Surrogate-model predictions

According to ML-r2SCAN+rVV10, tetragonal HfH2(112) on an α-V3S(110) substrate has a W_sep of 3.02 J/m². At the ML-r2SCAN+rVV10 level, hexagonal MgB2(10-11) on a cubic MgPd(111) substrate shows a W_sep of 2.48 J/m². According to ML-r2SCAN+rVV10, cubic LaSn3(110) on a C15 MgCu2(110) substrate has a W_sep of 2.18 J/m². At the ML-r2SCAN+rVV10 level, hexagonal Li3As(0001) on a tetragonal Rb2CaH4(001) substrate shows a W_sep of 0.37 J/m². According to ML-r2SCAN+rVV10, orthorhombic Nb2C(100) on an orthorhombic CsO(011) substrate (remark: this method failed a lab check: work of separation) has a W_sep of 2.99 J/m². According to ML-r2SCAN+rVV10, cubic ErSb(100) on a hexagonal AuSn(0001) substrate has a W_sep of 1.46 J/m². At the ML-r2SCAN+rVV10 level, cubic ThN(100) on a trigonal MgI2(0001) substrate (remark: this method failed a lab check: work of separation) shows a W_sep of 0.52 J/m². According to ML-r2SCAN+rVV10, cubic SrPd2(100) on a hexagonal Co(0001) substrate has a W_sep of 2.49 J/m². At the ML-r2SCAN+rVV10 level, fluorite-type NiSi2(110) on a monoclinic NbAs2(001) substrate shows a W_sep of 2.66 J/m². According to ML-r2SCAN+rVV10, Fd-3m LaNi2(110) on Fd-3m ZrW2(110) has a W_sep of 4.53 J/m². At the ML-r2SCAN+rVV10 level, orthorhombic Ag2BaSnSe4(001) on an orthorhombic TlAgTe(100) substrate shows a W_sep of 0.42 J/m². At the ML-r2SCAN+rVV10 level, L10 NbIr(101) on a tetragonal Nb5Te4(110) substrate shows a W_sep of 2.02 J/m². According to ML-r2SCAN+rVV10, Fm-3m PaAs(100) on Fm-3m Pt(110) has a W_sep of 4.63 J/m². At the ML-r2SCAN+rVV10 level, orthorhombic Co2Si(100) on a cubic Ni3Ge(111) substrate shows a W_sep of 3.88 J/m². At the ML-r2SCAN+rVV10 level, tetragonal Mo3B2(201) on a 1:2 ordered perovskite Ba3MgNb2O9(01-11) substrate (remark: this method failed a lab check: work of separation) shows a W_sep of 1.61 J/m². According to ML-r2SCAN+rVV10, Fm-3m ScSe(100) on I41md TaP(101) has a W_sep of 2.2 J/m².